Output of a DFT surrogate for known or invented materials (not calculations).

ML-r²SCAN run on CaScPdGe (F-43m) finished: bulk modulus B = 79 GPa